Machine-learning estimates, not calculations

P63/mmc Co(10-11) on Pbcn AlTaO4(010)
functional: ML-predicted r²SCAN+rVV10
remark: this method failed a lab check: work of separation
interfacial work of separation: 1.3 J/m^2

C2/m NbTe₂ (101̄)/I4/mcm Ba₃SiO₅ (001) junction
functional: ML-predicted r²SCAN+rVV10
remark: this method failed a lab check: work of separation
interfacial work of separation: 0.7 J/m^2

P42/ncm AuI(001) on P-3m1 HfS2(0001)
functional: ML-predicted r²SCAN+rVV10
interfacial work of separation: 0.2 J/m^2

Imm2 Cu₂GeTe₃ (101)/Fd3̄m Ge (111) junction
functional: ML-predicted r²SCAN+rVV10
remark: this method failed a lab check: work of separation
interfacial work of separation: 1.7 J/m^2

P2₁3 CoSi (110)/Pm3̄n Mo₃Ge (110) junction
functional: ML-predicted r²SCAN+rVV10
interfacial work of separation: 4.8 J/m^2

C2/m Nb6C5(11-1) on Im-3m Ta(110)
functional: ML-predicted r²SCAN+rVV10
interfacial work of separation: 4.5 J/m^2

P6/mmm AlB₂ (101̄2)/Fm3̄m Mg₂Si (110) junction
functional: ML-predicted r²SCAN+rVV10
remark: this method failed a lab check: work of separation
interfacial work of separation: 1.8 J/m^2

P6/mmm YCu₅ (0001)/P6₃/mmc Tl (0001) junction
functional: ML-predicted r²SCAN+rVV10
interfacial work of separation: 1.8 J/m^2

LiGaO₂ (100)/Sb (0001) interface
functional: ML-predicted r²SCAN+rVV10
remark: this method failed a lab check: a work of adhesion's change between two substrates
interfacial work of separation: 0.7 J/m^2

P6/mmm NbB₂ (101̄1)/P6̄m2 WC (101̄1) junction
functional: ML-predicted r²SCAN+rVV10
interfacial work of separation: 3.6 J/m^2

F4̄3m InP (111)B/R3̄m KErS₂ (0001) junction
functional: ML-predicted r²SCAN+rVV10
interfacial work of separation: 0.6 J/m^2

Fm3̄m Ag (110)/P2₁/c MoO₂ (101̄) junction
functional: ML-predicted r²SCAN+rVV10
interfacial work of separation: 0.9 J/m^2